Estimates, from a fitted model

# ML-estimated band gap energy [electronvolts]; ML-estimated Debye temperature Θ_D [K]; ML-estimated energy of formation [eV/at.]
Ga0.9Er0.1Te: 1.12, 197, -0.61
CaTaAl0.96Ga0.04O5: 4.70, 454, -3.32
Eu2SiTe4: 1.26, 162, -1.18
LaMg0.5Zn0.5AsO: 1.73, 343, -2.16
SrCoSO: 1.38, 306, -1.85
RbNa1.7Li0.3P (Pmmn): 1.29, 249, -0.46
Ca2NdInTe3.65O1.35 (Cmc21): 1.70, 201, -1.82
H6CdC4S6: 3.33, 206, -0.04
Ag4Ga3HoTe8: 1.00, 174, -0.48
Ga2C0.96Ti2.04N6: 2.48, 475, -0.79
Zn2AsN3 (Cmc21, no. 36): 2.85, 548, -0.19
BiPSe3: 1.05, 171, -0.22
Ti0.865Zr0.15S2: 0.78, 327, -1.49
Ag6As0.04P0.96S5Cl: 2.07, 162, -0.28
ScTbS3: 2.01, 327, -2.28
La0.8Tm0.2CrO3: 2.95, 524, -3.19
P0.4As0.6: 0.21, 258, -0.02
Ge0.14Sn0.86Bi2Te4: 0.18, 151, -0.25
SrCa2N2: 2.37, 381, -0.89
Sr3ZnBi5O10: 2.75, 238, -1.85
SnAs2O6: 4.06, 317, -1.56
Ni2Na3Se4: 0.67, 214, -0.76
Na4SiP4Se12: 2.34, 172, -0.62
Zn0.94Al0.06O: 3.40, 440, -1.91
KSr0.95Sn0.05PS4: 3.51, 235, -1.33
Zn2NaBF2O3: 5.24, 354, -2.44
Au2HgSe4: 0.89, 139, -0.10
SbPbNO3: 2.95, 228, -1.01
TaCuP0.06N1.94: 1.56, 362, -0.66
AgCoV2NaO7: 1.83, 359, -1.94
KMgPSe4: 2.55, 185, -0.90
Cd3ZnGeCo0.005S6: 2.70, 245, -0.72